Estimates from a network trained on simulations for real and hypothetical materials

According to ML-r²SCAN+rVV10 with HSE06 band edges, the interface between CuPd(110) and LaAlO<sub>3</sub>(10−10) has an n-type SBH of 2.3 eV.
According to ML-r²SCANh, MgBeTe<sub>2</sub> (No. 122) has an optical dielectric constant of 5.8.
At the ML-r²SCAN+rVV10 level, amorphous Te18Sn82 (remark: a learned potential made the glass) shows a density ρ of 5.9 g/cc.
According to ML-DFT-HSE06, CdPtCl<sub>6</sub> (No. 186) has an estimated bandgap of 3.3 eV.